Machine-learning estimates, not calculations

Q: What does ML-predicted r2SCAN+rVV10 give for orthorhombic Ag2BaSnS4(010) with an orthorhombic Pd3Te2(110) overlayer (remark: this method failed a lab check: work of separation)?
A: The work of separation is 0.86 J/m².

Q: What does ML-predicted r2SCAN+rVV10 give for a Zn(0001) coating on Y-terminated YB2(11−21) (aluminium diboride structure) (remark: this method has passed no lab check, and failed one on pairs that react)?
A: The work of separation is 1.78 J/m².

Q: What does ML-predicted r2SCAN+rVV10 give for Cmmm Ta5B6(010) on Pnma SrCaGe(100) (remark: this method failed a lab check: work of separation)?
A: The work of separation is 1.4 J/m².

Task: estimate the ML-predicted r2SCAN+rVV10 result for Pm-3m K3OI(110) on Fd-3m Gd2Ti2O7(110).
Answer: work of separation 0.57 J/m²

Task: estimate the ML-predicted r2SCAN+rVV10 result for tetragonal Hf3Ge2(111) with a tetragonal Ni2B(101) overlayer.
Answer: work of separation 4.31 J/m²

Q: What does ML-predicted r2SCAN+rVV10 give for cubic Mo3Si(111) with a hexagonal Sm(0001) overlayer?
A: The work of separation is 3.7 J/m².

Task: estimate the ML-predicted r2SCAN+rVV10 result for Cmcm CaTi2O4(001) on I41md NbP(101).
Answer: work of separation 2.16 J/m²

Task: estimate the ML-predicted r2SCAN+rVV10 result for Nb(110) on Sr-ended SrZrO3(010) (orthorhombic perovskite structure) (remark: this method failed a lab check: a work of adhesion's change between two substrates).
Answer: work of separation 1.29 J/m²